C (111) (Fd-3m) contacted by Al (100) (Fm-3m) by ML-r²SCAN+rVV10 with HSE06 band edges (remark: this method failed a lab check) -> barrier height Φ<sub>Bn</sub> 4.2 eV